Estimated by a model fitted to DFT

According to surrogate hybrid DFT (HSE06), Li on Be's site next to a vacancy of O in wurtzite BeO in P63mc has a complex binding energy (positive = bound) for Li_Be′ + Vac_O^{•} -> (Li_Be-Vac_O)^{×} of 1.62 eV.

According to estimated hybrid DFT (HSE06), a vanadium interstitial complexed with an O-on-Ga antisite in monoclinic gallium oxide has a complex binding energy (positive = bound) for O_Ga^{•} + vanadium_i^{••} -> (O_Ga-vanadium_i)^{•••} of 1.48 eV.

At the ML-estimated hybrid DFT (HSE06) level, an O interstitial complexed with a Zn vacancy defect in zinc-blende ZnSe (remark: shallow levels aren't counted) shows a (0/-) acceptor level above the valence band of 0.84 eV.

At the ML-estimated hybrid DFT (HSE06) level, a K interstitial complexed with substitutional Te in c-silicon shows a complex binding energy (positive = bound) for Te_Si^{•} + K_i^{•} -> (Te_Si-K_i)^{••} of -0.21 eV.